Learned estimates of DFT results for possibly hypothetical materials

## In0.0625Ga0.9375As0.5625Sb0.4375/GaSb interface (substrate: ZnTe(001))
ML-HSE06 with spin–orbit coupling results
remark: this method failed a lab check
band offset CBM(GaSb) − CBM(In0.0625Ga0.9375As0.5625Sb0.4375): 0.5 eV

## Hf6UTe11S [Cm], (11-1) surface plane
ML-r2SCAN+D4 results
E_surf: 0.4 J m-2

## Li3Ga2N3 (lithium gallium nitride) [P3m1], temperature: 300
ML-r²SCAN results
isotropic average of the lattice thermal conductivity tensor at room temperature without isotopic disorder (phonon Boltzmann equation, r2SCAN meta-GGA): 13 W/m·K

## La-Ag-Zn-Sn compound La2Ag3ZnSn4 [P-4m2]
ML-r²SCAN results
bulk resistivity at room temperature: 30 uOhm cm

## La3Pt2Si3 [Pmmm]
ML-r²SCAN results
bulk resistivity at room temperature: 85 uOhm cm

## Sr0.5Ca0.5SnO3/KTa0.5Nb0.5O3 interface (substrate: PbZr0.25Sn0.75O3(001))
an ML model of a dielectric-dependent hybrid with spin–orbit coupling results
remark: this method failed a lab check
band offset CBM(KTa0.5Nb0.5O3) − CBM(Sr0.5Ca0.5SnO3): -0.5 eV

## Zn2MnTa2O8 (zinc manganese tantalum oxide) [C2/c], (100) surface plane
ML-r2SCAN+U results
VBM depth below vacuum: 4.9 eV

## strontium digallide [P-4m2]
ML-r²SCAN results
Drude plasma energy ħΩ_p: 3.0 eV

## Er2Mg2FeTe6 [P1]
ML-r2SCAN+rVV10 and PBEsol+U results
total (electronic + ionic) dielectric constant: 19

## Fr-Rb-Au compound Fr4RbAu5 [I4/m], (101) surface plane
an ML model of the study of adsorption in HSE06 (starting from r2SCAN+rVV10's structures) results
HSE06 adsorption energy of H: 0.2 eV

## Pd5Sn3 [C2/c], (021) surface
ML-r²SCAN results
E_surf: 1.1 J m-2

## InAl3N4 (indium aluminum nitride) [Cm], N_Al
ML-HSE results
remark: further charges may be stable
transition level ε(0/−) measured from the VBM: 2.2 eV